Predictions of a model fitted to DFT for possibly hypothetical materials (not simulated directly).

ML-r2SCAN+rVV10 gives C<sub>24</sub>H<sub>18</sub>KN<sub>2</sub>O<sub>8</sub> (P-1) a bulk modulus of 17.1 GPa.
ML-DFT-r2SCAN predicts that the largely disordered Au<sub>3</sub>Pb/a-Al<sub>2</sub>O<sub>3</sub> interface, interfacial oxygen 7 nm⁻² (remark: a learned potential made the glass) has a unrelaxed work of separation of 2.18 J/m².
ML-DFT-r2SCAN gives the CuTa/a-Al<sub>2</sub>O<sub>3</sub> interface, interfacial oxygen 4.5 nm⁻² (remark: a learned potential made the glass) a unrelaxed work of separation of 2.51 J/m².
ML-DFT-r2SCAN gives Fe<sub>2</sub>GeS<sub>4</sub> (I-4) a mean lattice thermal conductivity with one isotope of each element at 300 K by the Boltzmann equation in r2SCAN of 8.5 W/(m K).